About these data: all values are estimated by a machine-learned model of the named method and are neither calculated nor measured. Some random noise has been added.

ML-r2SCAN+rVV10 predicts the work of adhesion (energy per area to part the interface into relaxed surfaces, leaving the impurity where the energy is lower) for the Ru(0001)/Ti-ended PbTiO3(100) (tetragonal perovskite structure) interface with S at 0.20 monolayer coverage (remark: this method failed a lab check: a work of adhesion's change between two substrates) to be about 0.7 J/m².
Based on ML-r2SCAN, the relaxed separation work (lower of the values for leaving the impurity on the film or on the substrate) for the Tl(0001)/V-ended aluminium diboride-type VB2(0001) interface after the addition of 8.6 atoms/nm² of C (remark: not checked against measurements) is estimated at 1.33 J/m2.
The ML-r2SCAN prediction for the relaxed separation work of the Ir(111)/Ti-ended Ti5Si3(10-11) (Mn5Si3 structure) boundary decorated with an amount of H equivalent to 2/3 ML (remark: not checked against measurements) is about 3.2 J/m².
ML-r2SCAN+rVV10 puts the relaxed work of separation for the Al3Sc(111)-on-rock salt-type HfC(001) interface carrying a sheet density of 1.0e15 H atoms per cm² (remark: this method has passed no lab check, and failed one on pairs that react) at about 1.35 J/m2.
ML-r2SCAN separation energy per unit area (after relaxation, impurity kept on the side that minimizes the energy) for a film of Au(001) on CoSi(110) (FeSi structure) with O at 4.9 atoms per nm² at the interface (remark: not checked against measurements): 0.7 J/m².
Based on ML-r2SCAN+rVV10, the relaxed separation work (lower of the values for leaving the impurity on the film or on the substrate) for an interface holding F impurities at 1.2e15 cm⁻² between Au(111) and B-ended NbB2(0001) (aluminium diboride structure) (remark: this method has passed no lab check, and failed one on pairs that react) is estimated at 0.5 J/m².
We consider an overlayer of Cu(111) on ZrO2-ended cubic perovskite-type BaZrO3(001) with an amount of S equivalent to 0.60 ML at the buried interface (remark: not checked against measurements), for which the ML-r2SCAN relaxed work of adhesion is about 0.20 J/m2.
Next is Na(110) deposited over an amount of S equivalent to 1.62 ML on N-ended ε-TaN-type TaN(11-21) (remark: not checked against measurements), where ML-r2SCAN puts the film-substrate work of separation (including relaxation, with the impurity remaining on the surface where it is more stable) at 0.7 J/m².
For the relaxed interfacial work of separation of Ni(001) in contact with LiTaO3(11-20) (lithium niobate structure) across an interface containing an amount of S equivalent to 0.14 ML (remark: this method failed a lab check: a work of adhesion's change between two substrates), ML-r2SCAN+rVV10 yields 1.0 J/m².
The interfacial work of separation (both surfaces relaxed, impurity retained by the one that binds it more strongly) obtained with ML-r2SCAN+rVV10 for Al(111)/MgB-ended MgB2(10-14) (aluminium diboride structure) with C at a dose of 1.4e15 cm^-2 between film and substrate (remark: this method has passed no lab check, and failed one on pairs that react) is 1.5 J/m².
ML-r2SCAN | the Co(0001)/CaF2(111) (fluorite structure) boundary decorated with Ti at 0.50 monolayer coverage (remark: not checked against measurements) | relaxed separation energy per unit area | 0.9 J/m²
ML-r2SCAN+rVV10 work of separation (relaxed, with the impurity staying on whichever surface gives the lower energy) for an overlayer of Rh(111) on LiNbO3(11-20) (lithium niobate structure) with C at a coverage of 0.16 ML at the buried interface (remark: this method failed a lab check: a work of adhesion's change between two substrates): 1.1 J/m².
In ML-r2SCAN, the relaxed work of adhesion associated with Ag(111) on IrO2(100) (rutile structure) with a sheet density of 2.8e14 H atoms per cm² between them (remark: not checked against measurements) is 0.9 J/m².
If you need the relaxed work of separation (cost per unit area of detaching the film, with the impurity on the more favourable face) for rock salt-type CaO(001) covered first with C at 10.5 atoms per nm² and then with Pd(001) (remark: not checked against measurements), ML-r2SCAN gives 0.5 J/m².
Modelling the NiAl(110)/Li2O(110) (antifluorite structure) interface after the addition of Mg at 2.3 atoms per nm² (remark: not checked against measurements) with ML-r2SCAN, one finds that the relaxed film-substrate work of separation is 0.75 J/m2.
